Estimates from a network trained on simulations (not simulated directly).

According to ML-HSE06, a N_Sb center in Ca3SbN (space group #194) (remark: further charges may be stable) has an E_CBM - E(0/-) of 0.18 eV.
According to ML-r2SCAN, La3Ti2CuGe2Pb12O25 (space group #12) has an estimated smallest direct gap including spin–orbit coupling (SOC) of 1.46 eV.
According to ML-r2SCAN, La5Sn2O12 (space group #12) has an inverse volume compressibility of 133 GPa.
According to ML-r2SCAN, Zr2NiIr3Sb4 (space group #115) has an imaginary part of the dielectric constant due to interband transitions at 3 eV of 15.3.